Formula  Space group  Case  Theory  Result
NaAuF5  #2  -  ML-r2SCAN  hole eff. mass 7 m₀
Ru-doped Ni at 400 K  -  -  ML-r2SCAN  intergranular segregation free energy -0.2 eV
CaPd(BO3)2  #148  neutral O vacancy, at the O-rich extreme  ML-r²SCAN+rVV10  energy of formation 3.0 eV
zinc sulfide (110) (F-43m) on top of indium oxide (100) (Ia-3)  -  -  ML-r²SCAN+rVV10 with HSE06 band edges  valence band offset of ZnS with respect to In2O3 1.4 eV